Estimated by a model fitted to DFT

MoP(10-10) (P-6m2)/Y2Si2O7(110) (C2/m) interface by ML-r²SCAN+rVV10 (remark: this method failed a lab check: work of separation) => W_sep 0.69 J/m²
TaB(001) (Cmcm)/Y2C(0001) (R-3m) interface by ML-r²SCAN+rVV10 => W_sep 2.69 J/m²
Sn(110) (I41/amd)/Hf(0001) (P63/mmc) interface by ML-r²SCAN+rVV10 => W_sep 2.93 J/m²
YB12(110) (Fm-3m)/MgIn2S4(100) (Fd-3m) interface by ML-r²SCAN+rVV10 (remark: this method failed a lab check: work of separation) => W_sep 1.68 J/m²
Lu(10-11) (P63/mmc)/Pr2O3(0001) (P-3m1) interface by ML-r²SCAN+rVV10 (remark: this method failed a lab check: work of separation) => W_sep 1.9 J/m²
I4/mcm Mo5Si3(110) on Ibam Ba2ZnBi2(010) by ML-r²SCAN+rVV10 (remark: this method failed a lab check: work of separation) => W_sep 1.33 J/m²
ZnAl2S4(100) (Fd-3m)/NaI(100) (Fm-3m) interface by ML-r²SCAN+rVV10 => W_sep 0.17 J/m²
TiRu(110) (Pm-3m)/Cr2AlC(0001) (P63/mmc) interface by ML-r²SCAN+rVV10 => W_sep 5.5 J/m²